Surrogate-model predictions

crystal, method, remark, result
Na2HgO2(001)/BeTe(110), ML-predicted r²SCAN+rVV10, -, interface separation energy 0.2 J m⁻²
NiSb(10-11)/Pd3Sn(100), ML-predicted r²SCAN+rVV10, -, interface separation energy 3.2 J m⁻²
Al3Sc(111) on top of Mo-terminated Mo3Si(001) (A15 structure), ML-predicted r²SCAN+rVV10, "this method has passed no lab check, and failed one on pairs that react", work of interfacial separation per unit area 3.1 J m⁻²
Pm-3m VIr3(100) on I4/m Ba2CaWO6(001), ML-predicted r²SCAN+rVV10, this method failed a lab check: work of separation, interface separation energy 1.8 J m⁻²
Ni3Ge(100)/Ti9Se2(010), ML-predicted r²SCAN+rVV10, -, interface separation energy 4.1 J m⁻²
Co2MnSn(110)/Au(110), ML-predicted r²SCAN+rVV10, -, interface separation energy 2.8 J m⁻²
AlGaN2(100) [wurtzite (11-20)]/YScO3(110), ML-predicted r²SCAN+rVV10, -, interface separation energy 2.7 J m⁻²
RuSb2(110)/cubic La2O3(110), ML-predicted r²SCAN+rVV10, -, interface separation energy 0.8 J m⁻²
Nb(110)/BAsO4(100), ML-predicted r²SCAN+rVV10, this method failed a lab check: work of separation, interface separation energy 3.7 J m⁻²
Ti6O(0001)/TaRu(101), ML-predicted r²SCAN+rVV10, -, interface separation energy 4.7 J m⁻²
ZrSi2(001)/ε-GaSe(0001), ML-predicted r²SCAN+rVV10, this method failed a lab check: work of separation, interface separation energy 0.4 J m⁻²
Ti5Al2C3(0001)/InP(111)A, ML-predicted r²SCAN+rVV10, this method failed a lab check: work of separation, interface separation energy 3.3 J m⁻²
Fd-3m YIr2(110) on Fm-3m PrH2(110), ML-predicted r²SCAN+rVV10, -, interface separation energy 3 J m⁻²
P41212 Ti5Si4(101) on Pm-3m Ca3PN(110), ML-predicted r²SCAN+rVV10, this method failed a lab check: work of separation, interface separation energy 1.7 J m⁻²
CoSi(110)/Pt(111), ML-predicted r²SCAN+rVV10, -, interface separation energy 4.1 J m⁻²
Au(100)/K3P(0001), ML-predicted r²SCAN+rVV10, this method failed a lab check: work of separation, interface separation energy 0.9 J m⁻²
YNi2(110)/LaPb3(100), ML-predicted r²SCAN+rVV10, -, interface separation energy 2.3 J m⁻²
Al(100)/SnS2(0001), ML-predicted r²SCAN+rVV10, this method failed a lab check: work of separation, interface separation energy 1.6 J m⁻²
CuAl2(101)/Hf5Si3(10-11), ML-predicted r²SCAN+rVV10, -, interface separation energy 3.6 J m⁻²
Al(001) on top of OsB2(110) (ruthenium diboride structure), ML-predicted r²SCAN+rVV10, "this method has passed no lab check, and failed one on pairs that react", work of interfacial separation per unit area 2.8 J m⁻²
P-1 HfZrO4(001) [baddeleyite (001)] on Fm-3m ScN(100), ML-predicted r²SCAN+rVV10, -, interface separation energy 1.7 J m⁻²
TiGa3(101)/Ru(10-10), ML-predicted r²SCAN+rVV10, -, interface separation energy 4.4 J m⁻²
TaC(100)/LaP(100), ML-predicted r²SCAN+rVV10, this method failed a lab check: work of separation, interface separation energy 1.1 J m⁻²
TiSi2(010) (Fddd)/TbN(100), ML-predicted r²SCAN+rVV10, this method failed a lab check: work of separation, interface separation energy 1.8 J m⁻²